Estimates, from a fitted model

Columns: ML-estimated formation enthalpy [eV/atom]; ML-estimated volume per atom V₀ [Å³]; ML-estimated bulk modulus [GPa]; ML-estimated shear modulus [GPa]; ML-estimated θ_D [K]
AgMn₈F₄, -1.31 13.70 90 44.9 360
I4₁/a ReS₄H, -0.26 20.8 16 9.9 186
HoO₂, -3.39 12.44 180 76 422
GaTmP₂, -1.00 21.3 80 38.5 316
PbAl₄, 0.05 20.3 63 21.2 244
Hf₀.₁₈₄Zr₀.₇₃₆Se, -1.47 20.1 110 64 335
Ni₃Sr₅, -0.03 34.3 22 9.2 165
Ga₂Cr, -0.12 14.82 90 45.8 330
In4Ni3, -0.22 17.10 110 51 293
Ge3Ru, -0.20 16.47 130 71 374
Ni₃As₂, -0.31 13.18 140 47.9 324
EuBr₃O₉, -0.63 15.27 35 17.5 241
Al₃Na₂H₁₁, -0.15 11.74 18 12.6 445
AgKTe, -0.70 30.5 26 14.0 172
Pd₂Ti₃Ca₃O₁₁, -2.83 11.76 150 68 505
Ca₂CoF₁₆Fe₂Ge, -2.96 13.23 53 26.6 382